Machine-learning estimates, not calculations

ML-estimated r2SCAN+rVV10 run on monoclinic CaTiSiO₅(100)/rhombohedral Bi₂Se₃(0001) junction finished: work of separation = 0.3 J/m²
ML-estimated r2SCAN+rVV10 run on Pm-3m LaPd3(111) on Fm-3m Al(110) finished: work of separation = 2.7 J/m²
ML-estimated r2SCAN+rVV10 run on Pm-3m PdCu3(100) on P63/mmc Tb(0001) finished: work of separation = 3.6 J/m²
ML-estimated r2SCAN+rVV10 run on P-3m1 Ti2O(0001) on Fd-3m LaRh2(100) finished: work of separation = 4.3 J/m²
ML-estimated r2SCAN+rVV10 run on CuAl2-type Ta₂Si(101) covered by Pt(001) (remark: this method has passed no lab check, and failed one on pairs that react) finished: work of separation = 5.3 J/m²
ML-estimated r2SCAN+rVV10 run on I4/mcm Hf2Si(001) on P4/mmm Ba2Nb5O9(001) finished: work of separation = 2.9 J/m²
ML-estimated r2SCAN+rVV10 run on cubic Laves phase LuIr₂(110)/CsCl-type YAg(110) junction finished: work of separation = 3.7 J/m²
ML-estimated r2SCAN+rVV10 run on B2 NdZn(110)/CsCl-type TiRe(111) junction finished: work of separation = 3.5 J/m²
ML-estimated r2SCAN+rVV10 run on tetragonal BaO₂(001)/tetragonal TlAlF₄(001) junction finished: work of separation = 0.3 J/m²
ML-estimated r2SCAN+rVV10 run on P63/mmc Tm(0001) on P-3m1 Ni2In3(0001) finished: work of separation = 2.9 J/m²
ML-estimated r2SCAN+rVV10 run on face-centered cubic Au(100)/monoclinic Ag₂SiS₃(001) junction (remark: this method failed a lab check: work of separation) finished: work of separation = 1 J/m²
ML-estimated r2SCAN+rVV10 run on face-centered cubic Pd(110)/monoclinic NdCuS₂(001) junction (remark: this method failed a lab check: work of separation) finished: work of separation = 2.2 J/m²
ML-estimated r2SCAN+rVV10 run on Cmcm Pd3Te2(110) on Pnma IrSi(101) finished: work of separation = 2.6 J/m²
ML-estimated r2SCAN+rVV10 run on rhombohedral Ni₃C(101̄4)/hexagonal Zn(101̄0) junction finished: work of separation = 3.6 J/m²
ML-estimated r2SCAN+rVV10 run on tetragonal Hf₅Te₄(100)/γ-Ni(110) junction finished: work of separation = 3 J/m²
ML-estimated r2SCAN+rVV10 run on tetragonal Ta₂Si(101)/cubic LuPd(100) junction finished: work of separation = 3.3 J/m²